The numbers that follow are not calculations or measurements: all are machine-learned estimates of what the specified method would give. Some random noise has been added.

With surrogate r²SCAN, the impurity-modified work of separation for molybdenum(110) on rhombohedral perovskite-type lanthanum aluminate (10-10) with hydrogen at a dose of 3.6e14 cm^-2 trapped beneath the film (remark: not checked against measurements) is 0.8 J/m^2.
In the case of the palladium(001)/rutile-type ruthenium dioxide (101) interface with carbon at 3/4 monolayer coverage (remark: not checked against measurements), the relaxed work of separation (cost per unit area of detaching the film, with the impurity on the more favourable face) from surrogate r²SCAN is about 1.5 J/m^2.
This section concerns the rhodium(111)/lithium niobate-type lithium niobate (11-20) junction incorporating 1/2 ML of magnesium (remark: not checked against measurements), whose relaxed adhesion energy (work per area to split the interface, minimized over which surface keeps the impurity) in surrogate r²SCAN is about 1.3 J/m^2.
Method: surrogate r2SCAN+rVV10; property: relaxed separation work; structure: the titanium(0001)/FeB-type titanium monoboride (210) boundary decorated with 0.44 ML of nitrogen (remark: this method has passed no lab check, and failed one on pairs that react); value: about 3.8 J/m^2.
For rhombohedral oxyfluoride-type yttrium oxyfluoride (0001) covered first with 1/2 ML of magnesium and then with ruthenium aluminide (110) (remark: not checked against measurements), the surrogate r²SCAN work of separation (relaxed, with the impurity staying on whichever surface gives the lower energy) is 0.8 J/m^2.
Property: work of separation (relaxed, with the impurity staying on whichever surface gives the lower energy); system: the gold(111)/MnP-type nickel germanide (011) interface after the addition of sulfur at a coverage of 0.60 ML (remark: not checked against measurements); surrogate r²SCAN value: 0.4 J/m^2.
In the surrogate r²SCAN description of Ta-terminated ε-Fe2N-type ditantalum nitride (0001) coated with antimony(0001), with manganese impurities at 6.2e14 cm⁻² at the boundary (remark: not checked against measurements), the work of separation after relaxation is 2.89 J/m^2.
If you need the work of separation (relaxed, with the impurity staying on whichever surface gives the lower energy) for a film of silver(111) on B-terminated aluminium diboride-type titanium diboride (0001) with hydrogen at a coverage of 1 ML at the interface (remark: not checked against measurements), surrogate r²SCAN gives about 0.5 J/m^2.
Note on lead(001) on Sn-terminated 211 MAX-type zirconium tin carbide (0001) with 10.2 boron atoms per square nanometre where the two meet (remark: this method has passed no lab check, and failed one on pairs that react): film-substrate work of separation (including relaxation, with the impurity remaining on the surface where it is more stable) with surrogate r2SCAN+rVV10 is 0.92 J/m^2.
The table lists the surrogate r2SCAN+rVV10 work of separation (relaxed separated slabs minus the joined interface, per unit area, with the impurity on its preferred side) for an overlayer of CuAu(101) on tugarinovite-type molybdenum dioxide (-101) with 3.7 atoms/nm² of boron at the buried interface (remark: this method has passed no lab check, and failed one on pairs that react) as 1.2 J/m^2.
For the platinum(001)-on-silica(101) (α-cristobalite type) interface carrying 1.1e15 fluorine atoms per square centimetre (remark: this method failed a lab check: a work of adhesion's change between two substrates), the interfacial work of separation expected from surrogate r2SCAN+rVV10 is 0.9 J/m^2.
Next is the strontium(111)/Al-terminated 211 MAX-type Ti2AlC(0001) interface after the addition of an amount of fluorine equivalent to 0.86 ML (remark: not checked against measurements), where surrogate r²SCAN puts the work of adhesion (energy per area to part the interface into relaxed surfaces, leaving the impurity where the energy is lower) at 1.1 J/m^2.
System: silica(0001) (quartz type) coated with rhodium(001), with 5.8 atoms/nm² of hydrogen at the boundary (remark: not checked against measurements); functional: surrogate r²SCAN; relaxed work of separation (cost per unit area of detaching the film, with the impurity on the more favourable face): 0.2 J/m^2.
For cobalt(0001) on Pt-terminated delafossite-type PtCoO2(0001) with 8.3e14 atoms/cm² of boron where the two meet (remark: not checked against measurements), the surrogate r²SCAN work of separation is about 5.1 J/m^2.
Applied to the iridium(111)/CuAl2-type dinickel boride (101) junction incorporating aluminum at an areal density of 5.2 nm^-2 (remark: not checked against measurements), surrogate r²SCAN gives the relaxed separation work (lower of the values for leaving the impurity on the film or on the substrate) as 3.3 J/m^2.
Estimated relaxed work of separation (cost per unit area of detaching the film, with the impurity on the more favourable face) for X2 oxyorthosilicate-type yttrium orthosilicate (-111) coated with gold(111), with fluorine at 0.18 monolayer coverage at the boundary (remark: not checked against measurements) (surrogate r²SCAN): about 0.7 J/m^2.
If you need the work of adhesion (energy per area to part the interface into relaxed surfaces, leaving the impurity where the energy is lower) for antimony(0001) bonded to titanium disilicide (111) (C54 type) with a sheet density of 3.6e14 hydrogen atoms per cm² in between (remark: this method has passed no lab check, and failed one on pairs that react), surrogate r2SCAN+rVV10 gives 0.6 J/m^2.
